In in Mo at 500 K was studied in ML-r2SCAN, where its GB segregation free energy equals -0.9 eV.
N in Ti at 550 K was studied in ML-r2SCAN, where its GB segregation free energy equals -0.1 eV.
F solute in Al at 400 K was studied in ML-r2SCAN, where its GB segregation free energy equals -0.8 eV.
Within ML-r2SCAN, Sb in Pd at 500 K is found to have a GB segregation free energy of -0.4 eV.
Within ML-r2SCAN, As solute in Al at 550 K is found to have a GB segregation free energy of -0.5 eV.
Within ML-r2SCAN, Tl in Mo at 750 K is found to have a GB segregation free energy of -1.3 eV.
Within ML-r2SCAN, K in Pd at 450 K is found to have a GB segregation free energy of -1.0 eV.
Within ML-r2SCAN, I solute in Ni at 550 K is found to have a GB segregation free energy of -1.3 eV.
Within ML-r2SCAN, La in Al at 400 K is found to have a GB segregation free energy of -1.8 eV.
Cd in Cu at 900 K was studied in ML-r2SCAN, where its GB segregation free energy equals -0.5 eV.
Within ML-r2SCAN, Pd in Al at 500 K is found to have a GB segregation free energy of -0.4 eV.
Bi in Ni at 900 K was studied in ML-r2SCAN, where its GB segregation free energy equals -1.1 eV.
Within ML-r2SCAN, Ti solute in Ni at 600 K is found to have a GB segregation free energy of -0.4 eV.
Within ML-r2SCAN, In solute in Cu at 500 K is found to have a GB segregation free energy of -0.6 eV.
I solute in Pt at 800 K was studied in ML-r2SCAN, where its GB segregation free energy equals -1.0 eV.
Within ML-r2SCAN, S solute in Ti at 900 K is found to have a GB segregation free energy of -0.5 eV.